# Learned estimates of DFT results for materials that may not exist

At the ML-r2SCAN level, Cu3Ni2AgP6 (R-3m) shows a reflectance (633 nm) of 50.7 %. According to ML-r2SCAN, CoIr2In4 (R-3m, #166) has a reflectance (633 nm) of 59.4 %. At the ML-r²SCAN+rVV10 level, BaPtTe (P-6m2, #187) shows a reflectance (633 nm) of 40.4 %. According to ML-r²SCAN+rVV10, Sc8Ni3Te5 (R-3m) has a reflectance (633 nm) of 33.9 %. At the ML-r2SCAN level, TaNb2Ir (P42/mmc) shows a reflectance (633 nm) of 64.2 %. According to ML-r2SCAN, Ca5RhIr2 (Cccm, #66) has a reflectance (633 nm) of 50.5 %. At the ML-r2SCAN level, Sr3Ag4Al2 (C2/m, #12) shows a reflectance (633 nm) of 65.3 %. At the ML-r2SCAN level, V8As (Fmmm) shows a reflectance (633 nm) of 57.3 %. At the ML-r2SCAN level, LaTiCuRhAu (R-3m, #166) shows a reflectance (633 nm) of 54.1 %. At the ML-r2SCAN level, BaPtZn2 (Cmcm, #63) shows a reflectance (633 nm) of 60.1 %. According to ML-r2SCAN, Ag3TiF6 (Pnnm, #58) has a reflectance (633 nm) of 10.5 %. At the ML-r2SCAN level, Ga7Fe2SiNiIr9 (P4mm, #99) shows a reflectance (633 nm) of 51.2 %. At the ML-r²SCAN+rVV10 level, ZrPt4 (P4/mcc, #124) shows a reflectance (633 nm) of 57.6 %. At the ML-r2SCAN level, CrSnP7Pd2Pb (Fm-3m, #225) shows a reflectance (633 nm) of 49.7 %. At the ML-r2SCAN level, CaIrCuGa2 (P4/nmm, #129) shows a reflectance (633 nm) of 65.9 %. According to ML-r2SCAN, Cu8SeS5 (F-43m, #216) has a reflectance (633 nm) of 11.6 %.